Machine-learning estimates, not calculations

| crystal | method | remark | work of separation [J/m²] |
|---|---|---|---|
| I4/m Nb₅Se₄(100)/Fm-3m PbSe(110) | ML-estimated r2SCAN+rVV10 | this method failed a lab check: work of separation | 0.36 |
| Fd-3m LaMg₂(110)/C2/m CuAl(11-2) | ML-estimated r2SCAN+rVV10 | - | 2.73 |
| F-43m GaSb(111)A on P63/mmc SrCuAs(11-20) | ML-estimated r2SCAN+rVV10 | - | 1.09 |
| La(001) bonded to VN(110) (rock salt type) | ML-estimated r2SCAN+rVV10 | this method has passed no lab check, and failed one on pairs that react | 3.04 |
| P2₁/c HfO₂(10-1)/P4/nmm TmOI(001) | ML-estimated r2SCAN+rVV10 | - | 0.27 |
| I4/mmm HfH₂(101)/Cmc2₁ Cs₂S₃(110) | ML-estimated r2SCAN+rVV10 | this method failed a lab check: work of separation | 0.37 |
| P-6m2 WC(11-20)/Pm-3m SmRh(111) | ML-estimated r2SCAN+rVV10 | - | 3.86 |
| Pbcn MgNb₂O₆(100)/P6₃/mmc AgCoO₂(0001) | ML-estimated r2SCAN+rVV10 | - | 1.62 |
| Ta(110) bonded to Mo₂C(101) (ζ-Fe2N type) | ML-estimated r2SCAN+rVV10 | this method has passed no lab check, and failed one on pairs that react | 4.95 |
| P6₃/mmc Ta₂GaC(0001)/F-43m BeTe(111)B | ML-estimated r2SCAN+rVV10 | this method failed a lab check: work of separation | 2.13 |
| Pm-3m LiTl(110) on P63mc CdS(11-20) | ML-estimated r2SCAN+rVV10 | this method failed a lab check: work of separation | 0.87 |
| Cmcm Nb₂B₃(010)/Fm-3m Li₃Sb(110) | ML-estimated r2SCAN+rVV10 | this method failed a lab check: work of separation | 1.76 |
| P4₂/nmc ZrO₂(001)/Fd-3m MgSc₂S₄(110) | ML-estimated r2SCAN+rVV10 | - | 1.43 |
| Pnnm PtGe₂(101)/Pm-3m TbMg(111) | ML-estimated r2SCAN+rVV10 | - | 2.79 |
| Fd-3m YPt₂(110)/P4₂/mnm RuO₂(100) | ML-estimated r2SCAN+rVV10 | - | 3.04 |
| Fm-3m DyH2(111) on Pm-3m ScAl3(111) | ML-estimated r2SCAN+rVV10 | - | 1.59 |